Estimated by a model fitted to DFT

When monoclinic Ni3Sn4(100) grown on antifluorite Rh2P(110) is calculated with ML-predicted r2SCAN+rVV10, the work of separation is 2.7 J/m².
When Fm-3m Al(100) on Fm-3m Au(100) is calculated with ML-predicted r2SCAN+rVV10, the work of separation is 3.1 J/m².
When I4/mmm Sr3Ti2O7(001) on Fm-3m AgBr(110) is calculated with ML-predicted r2SCAN+rVV10, the work of separation is 0.8 J/m².
When Si-terminated CoSi(111) (FeSi type) covered by Ni(001) is calculated with ML-predicted r2SCAN+rVV10 (remark: this method has passed no lab check, and failed one on pairs that react), the work of separation is 4.3 J/m².
We ran ML-predicted r2SCAN+rVV10 on orthorhombic CrB(111) grown on hexagonal TaS2(0001) and found that its work of separation is 1.2 J/m².
When Pnma CoB(001) on Pm-3m SrTiO3(110) is calculated with ML-predicted r2SCAN+rVV10 (remark: this method failed a lab check: work of separation), the work of separation is 1.6 J/m².
We ran ML-predicted r2SCAN+rVV10 on R-3m HgIn(11-20) on Pnnm CaCl2(110) (remark: this method failed a lab check: work of separation) and found that its work of separation is 0.3 J/m².
When I4/mcm Hf2Si(001) on Im-3m Mo(110) is calculated with ML-predicted r2SCAN+rVV10, the work of separation is 4.6 J/m².
When zircon-type ZrSiO4(100) grown on orthorhombic Ca3SiO(110) is calculated with ML-predicted r2SCAN+rVV10, the work of separation is 1.1 J/m².
We ran ML-predicted r2SCAN+rVV10 on I4/mmm Pt2Si(100) on P63/mmc AgCoO2(10-10) (remark: this method failed a lab check: work of separation) and found that its work of separation is 2 J/m².
We ran ML-predicted r2SCAN+rVV10 on cubic Cu3VS4(110) grown on cubic La2Hf2O7(110) and found that its work of separation is 0.8 J/m².
When TaN(10-10) (P-62m) grown on cubic LaP(100) is calculated with ML-predicted r2SCAN+rVV10 (remark: this method failed a lab check: work of separation), the work of separation is 2.3 J/m².
We ran ML-predicted r2SCAN+rVV10 on Fm-3m DyH2(111) on P42/ncm AuI(001) (remark: this method failed a lab check: work of separation) and found that its work of separation is 0.5 J/m².
We ran ML-predicted r2SCAN+rVV10 on trigonal Ni2In3(10-10) grown on D03 Fe3Al(110) and found that its work of separation is 3 J/m².
We ran ML-predicted r2SCAN+rVV10 on orthorhombic Zn2SnO4(010) [spinel (110)] grown on α-GaGeTe(0001) and found that its work of separation is 0.4 J/m².
We ran ML-predicted r2SCAN+rVV10 on trigonal Sc2C(0001) grown on Heusler Co2FeSi(110) and found that its work of separation is 3.7 J/m².